# Predictions of a model fitted to DFT for materials that may not exist (not simulated directly)

tetragonal LiOH(001) covered by orthorhombic MgSiN<sub>2</sub>(100)
functional: ML-r2SCAN+rVV10
remark: this method failed a lab check
separation work: 1.00 J m-2

C9H7FO2S (space group P-1), (011) surface, from the bulk band edges
functional: ML-r²SCAN
ionization potential (IP): 5.83 eV

Ba<sub>2</sub>Ca(BO<sub>3</sub>)<sub>2</sub>(110) (space group I-4), from the bulk band edges
functional: ML-r²SCAN
ionization potential (IP): 4.38 eV

SrCaPtO<sub>4</sub> (space group P4mm)
functional: ML-r²SCAN
ΔH<sub>f</sub>: -2.09 eV/atom

ScZn<sub>4</sub>Pt<sub>15</sub> (space group P4/mmm)
functional: ML-r²SCAN
free-carrier plasma frequency: 4.99 eV

tetragonal Cu<sub>2</sub>CdGeSe<sub>4</sub>(001) covered by scheelite-type ZrGeO<sub>4</sub>(112)
functional: ML-r2SCAN+rVV10
remark: this method failed a lab check
separation work: 0.56 J m-2

film of Al(111) on tetragonal zirconia-structured ZrO<sub>2</sub>(101)
functional: ML-r2SCAN+rVV10 with HSE06 band edges
φ<sub>Bn</sub>: 1.24 eV

Ta<sub>8</sub>Si<sub>3</sub>B<sub>12</sub> (space group P2/c)
functional: ML-r2SCAN, quasi-harmonic to first order
r²SCAN orientation-averaged coefficient of linear thermal expansion at 300 K: 5.8 ppm/°C